Formula & Space group & System & Theory & Remark & Result \\
\hline
SnSb₄Se₇ & P2₁, monoclinic & temperature: 300 & ML-r²SCAN+rVV10 & - & κ_L (avg., isotopically pure, 300 K, r2SCAN-BTE) 0.7 W m⁻¹ K⁻¹ \\
EuSi2 on Si(110), with segregated Bi & - & - & ML-r²SCAN with HSE06 band edges & this method failed a lab check & electron Schottky barrier 0.5 eV \\
CoAl₃(SbO₃)₄ & R3̄, rhombohedral & - & ML-DFT (r2SCAN) & - & predicted E_gap 2.1 eV \\
Rb₅GaO₄ & P2₁/c, monoclinic & temperature: 300 & ML-DFT (r2SCAN) & - & κ_L (avg., isotopically pure, 300 K, r2SCAN-BTE) 0.7 W m⁻¹ K⁻¹ \\
Mg₃SiGeBIr₃ & Pm, monoclinic & - & ML-DFT (PBEsol) & - & electrical resistivity at 300 K 27 μΩ cm \\
ZnAl₄P₄Se & P1̄, triclinic & - & ML-r²SCANh & - & static relative permittivity 10 \\
Rb₂CaMgSb₂ & Ibam, orthorhombic & - & ML-r²SCAN+rVV10 & - & m_e* 0.4 m_e \\
La₂Pd₂O₅ & P4₂/m, tetragonal & N substituting for O & ML-hybrid DFT (HSE06) & further charges may be stable & (0/-1) thermodynamic transition level above the valence band edge 1.5 eV \\